Estimates for ideal, clean interfaces

When Hf (0001)/δ-MoN-type MoN (10−10) is calculated with estimated r²SCAN+rVV10 (remark: this method has passed no lab check, and failed one on pairs that react), the reversible work per unit area to separate the interface into two free surfaces is 4.33 J m-2.
We ran estimated r²SCAN+rVV10 on Fm-3m Cu(111) on Fm-3m Li2Se(111) (remark: this method failed a lab check: work of separation) and found that its work per unit area to separate the interface into two free surfaces is 0.71 J m-2.
When AlGaN2 (100) [Pmc21] [wurtzite (11-20)] on GeO2 (10-10) [P3121] is calculated with estimated r²SCAN+rVV10, the work per unit area to separate the interface into two free surfaces is 3.28 J m-2.
We ran estimated r²SCAN+rVV10 on Pm-3m HfRu(100) on I4/mmm Y2BiO2(101) and found that its work per unit area to separate the interface into two free surfaces is 2.18 J m-2.
When CdS (11-20) [P63mc] on BeTe (110) [F-43m] is calculated with estimated r²SCAN+rVV10, the work per unit area to separate the interface into two free surfaces is 0.39 J m-2.
We ran estimated r²SCAN+rVV10 on R-3c ScBO3(10-11) on F-43m CuI(110) and found that its work per unit area to separate the interface into two free surfaces is 0.26 J m-2.
When P63/mmc Pt2Si3(10-10) on Fm-3m ScAs(100) is calculated with estimated r²SCAN+rVV10, the work per unit area to separate the interface into two free surfaces is 1.26 J m-2.
When Fm-3m Ba2MgWO6(100) on Fm-3m GeTe(110) is calculated with estimated r²SCAN+rVV10, the work per unit area to separate the interface into two free surfaces is 0.76 J m-2.